formula; space group; system; method; remark; result
Ga₃Fe₅Bi₂S₁₅; P1̄; Rh-for-Fe substitution, defect formation energy minimized over growth conditions; ML-r2SCAN+rVV10 with HSE06 band edges; further charges may be stable; formation energy ΔE_f with the Fermi level at the center of the bandgap 0.55 eV
Ag₂CdSnSe₂S₂; C2; Al-for-Sn substitution; an ML model of the study of a defect (r2SCAN+rVV10, against HSE06's band edges); further charges may be stable; defect formation energy at mid-gap under the most favorable growth conditions 0.63 eV
MgBe8BP7; Cm; Be vacancy, in the growth that favours it most; ML-r2SCAN with HSE06 band edges; further charges may be stable; formation energy ΔE_f with the Fermi level at the center of the bandgap 0.90 eV
MgHgSe2; P3m1; interstitial H, in the growth that favours it most; ML-r2SCAN+rVV10 with HSE06 band edges; further charges may be stable; formation energy ΔE_f with the Fermi level at the center of the bandgap 1.08 eV
diamond (C); -; B substitutional, defect formation energy minimized over growth conditions; ML-r2SCAN with HSE06 band edges; further charges may be stable; formation energy ΔE_f with the Fermi level at the center of the bandgap 0.93 eV
MgCd3Te4; Amm2; P on Te's site; an ML model of the study of a defect (r2SCAN+rVV10, against HSE06's band edges); further charges may be stable; defect formation energy at mid-gap under the most favorable growth conditions 0.55 eV
Na2Hg3S4; Pbca; Na vacancy, in the growth that favours it most; ML-r2SCAN+rVV10 with HSE06 band edges; further charges may be stable; formation energy ΔE_f with the Fermi level at the center of the bandgap 0.59 eV
CuGaHfS4; P4122; Zn on Cu's site; an ML model of the study of a defect (r2SCAN, against HSE06's band edges); further charges may be stable; defect formation energy at mid-gap under the most favorable growth conditions -0.33 eV